Estimated by a model fitted to DFT

Within surrogate r2SCAN+rVV10, Pnma SrY2O4(001) on I-42d CuBS2(101) is found to have a work per unit area to separate the interface into two free surfaces of 0.96 J/m2.
Within surrogate r2SCAN+rVV10, I-42d CuInTe2(110) on R-3 ZnSnF6(01-12) is found to have a work per unit area to separate the interface into two free surfaces of 0.29 J/m2.